# Estimates from a network trained on simulations for materials that may not exist (not first-principles results)

ML-r2SCAN gives a tetragonal BiTeF(101) slab [P4/nmm] a VBM depth below vacuum of 5.45 eV.

ML-r2SCAN predicts that the (0001) surface of Y3LuO6 [R-3] has a VBM depth below vacuum of 4.27 eV.

ML-r2SCAN+rVV10 predicts that the (011) surface of NaCd2YHf2S8 [P2221] has a VBM depth below vacuum of 5.61 eV.

ML-r2SCAN gives an orthorhombic Gd₃AlO₆(110) slab [Cmc2₁] a VBM depth below vacuum of 5.17 eV.

ML-r2SCAN gives a trigonal Rb₃NaRu₂Se₈(0001) slab [P3̄m1] a VBM depth below vacuum of 4.03 eV.

ML-r2SCAN gives a rhombohedral Cd₄ZnTe₅(112̄0) slab [R3m] a VBM depth below vacuum of 5.54 eV.

ML-r2SCAN+rVV10 gives a tetragonal TlAl₃S₄(110) slab [I422] a VBM depth below vacuum of 5.20 eV.

ML-r2SCAN predicts that a monoclinic Mg₃Ga₂N₄(111̄) slab [C2/c] has a VBM depth below vacuum of 4.01 eV.

ML-PBEsol gives a monoclinic Li₂Ca₂AlV₃O₁₂(010) slab [Cc] a VBM depth below vacuum of 6.88 eV.

ML-r2SCAN gives the (105) surface of Rb2ZnF4 [Immm] a VBM depth below vacuum of 6.16 eV.

ML-r2SCAN predicts that a monoclinic Hg₂Ge₄Se₃N₃(001) slab [P2₁] has a VBM depth below vacuum of 5.30 eV.

ML-r2SCAN gives a triclinic Na₈Ag₈Bi₇GaCl₄₀(112) slab [P1̄] a VBM depth below vacuum of 6.59 eV.

ML-r2SCAN+rVV10 predicts that a monoclinic Cs₃NdO₃(310) slab [C2/m] (remark: 4f levels left out) has a VBM depth below vacuum of 2.38 eV.

ML-r2SCAN gives a hexagonal Zn₄InAlO₇(101̄0) slab [P6₃/mmc] a VBM depth below vacuum of 5.77 eV.

ML-r2SCAN predicts that an orthorhombic LiSrYTe₃(121) slab [Immm] has a VBM depth below vacuum of 4.93 eV.

ML-r2SCAN predicts that an orthorhombic CaAl₂O₂S₂(011) slab [Cccm] has a VBM depth below vacuum of 6.47 eV.